formula, theory, work per unit area to rigidly separate the interface [J/m^2]
monolayer SnSe2 on HfTe2, ML-r2SCAN+rVV10, 0.22
monolayer HfSe2 on TaS2, ML-r2SCAN+rVV10, 0.26
1L ZrSe₂ supported on Td-MoTe₂, ML-r2SCAN+rVV10, 0.27
1L PtTe₂ supported on Pt(100), ML-r2SCAN+rVV10, 2.09